Approximate values from a learned model for materials that may not exist

When Y5AsSe4 in Immm is calculated with ML-r2SCAN+rVV10, the formation energy per atom including spin-orbit coupling is -2.03 eV atom⁻¹.
We ran ML-DFT (r2SCAN) on Sc3Ni2Ga2 in C2/m and found that its ε2 at 1.25 eV excluding the intraband (Drude) term is 26.8.
We ran ML-r2SCAN shifted to the HSE06 gap on V2BeBa2O8 in R-3m, no. 166 and found that its optical absorption edge at 10 μm⁻¹ (direct transitions only) is 5.37 eV.
We ran ML-r2SCAN+rVV10 on ClF2 in P1, no. 1 and found that its crystal density is 2.31 g/cm^3.